ML estimates for known or invented materials

When Ni(001) bonded to SrO(001) is calculated with ML-r2SCAN+rVV10 with HSE06 band edges, the barrier height Φ_Bn is 2.1 eV.

When Cu(111) bonded to BaF₂(110) is calculated with ML-r2SCAN+rVV10 with HSE06 band edges, the barrier height Φ_Bn is 4.1 eV.

We ran ML-r2SCAN+rVV10 with HSE06 band edges on Ba(110) bonded to Mg-terminated KMgF₃(001) and found that its barrier height Φ_Bn is 1.8 eV.

When Ca(001) bonded to LaScO₃(010) is calculated with ML-r2SCAN+rVV10 with HSE06 band edges, the barrier height Φ_Bn is 1.5 eV.

When Pt(111) on YAlO3(001) (orthorhombic perovskite structure) is calculated with ML-r2SCAN+rVV10 with HSE06 band edges, the barrier height Φ_Bn is 4.2 eV.

We ran ML-r2SCAN+rVV10 with HSE06 band edges on Au(111) bonded to MgWO₄(1̄11) and found that its barrier height Φ_Bn is 1.2 eV.

We ran ML-r2SCAN+rVV10 with HSE06 band edges on Ag(001) on BaWO4(101) (scheelite structure) and found that its barrier height Φ_Bn is 2.7 eV.

When In(101) on Ti-ended PbTiO3(100) (tetragonal perovskite structure) is calculated with ML-r2SCAN+rVV10 with HSE06 band edges, the barrier height Φ_Bn is 0.6 eV.

We ran ML-r2SCAN+rVV10 with HSE06 band edges on V(110) on In2O3(0001) (corundum structure) and found that its barrier height Φ_Bn is -0.7 eV.

When Sn(100) bonded to Sr-terminated SrZrO₃(101) is calculated with ML-r2SCAN+rVV10 with HSE06 band edges, the barrier height Φ_Bn is 1.6 eV.

When Sb(0001) bonded to YTaO₄(010) is calculated with ML-r2SCAN+rVV10 with HSE06 band edges, the barrier height Φ_Bn is 1.5 eV.

We ran ML-r2SCAN+rVV10 with HSE06 band edges on Co(0001) bonded to baddeleyite-type HfO₂(001) and found that its barrier height Φ_Bn is 1.8 eV.

We ran ML-r2SCAN+rVV10 with HSE06 band edges on Pb(111) bonded to BAs(110) and found that its barrier height Φ_Bn is 1.5 eV.

We ran ML-r2SCAN+rVV10 with HSE06 band edges on TiN(001) on WO3(001) (monoclinic tungsten trioxide structure) and found that its barrier height Φ_Bn is 0.1 eV.

When Y(0001) bonded to ZrSiO₄(100) is calculated with ML-r2SCAN+rVV10 with HSE06 band edges, the barrier height Φ_Bn is 1.3 eV.

We ran ML-r2SCAN+rVV10 with HSE06 band edges on Na(110) bonded to LiTaO₃(101̄0) and found that its barrier height Φ_Bn is 0.4 eV.